Estimates for ideal, clean interfaces

Within estimated r²SCAN+rVV10, hexagonal TaB₂ (0001) on hexagonal TaS₂ (0001) is found to have an interface separation energy of 2.81 J/m^2.
Within estimated r²SCAN+rVV10, P6/mmm NdGa2(10-11) on I4/mmm Pt2Si(101) is found to have an interface separation energy of 2.78 J/m^2.
Within estimated r²SCAN+rVV10, pyrochlore Bi₂Ir₂O₇ (100) on rock-salt NdTe (100) is found to have an interface separation energy of 2.52 J/m^2.
cubic LuMg (110) on cubic RbF (100) was studied in estimated r²SCAN+rVV10 (remark: this method failed a lab check: work of separation), where its interface separation energy equals 0.55 J/m^2.
hexagonal Re (10-10) on hcp Os (10-11) was studied in estimated r²SCAN+rVV10, where its interface separation energy equals 6.23 J/m^2.
orthorhombic PtGe (011) on rhombohedral SrZrN₂ (10-14) was studied in estimated r²SCAN+rVV10 (remark: this method failed a lab check: work of separation), where its interface separation energy equals 1.41 J/m^2.
Fm-3m LuS(100) on P-3m1 CaI2(0001) was studied in estimated r²SCAN+rVV10 (remark: this method failed a lab check: work of separation), where its interface separation energy equals 0.36 J/m^2.
Within estimated r²SCAN+rVV10, C2/m Zn2V2O7(021) on Fm-3m CdF2(110) is found to have an interface separation energy of 0.97 J/m^2.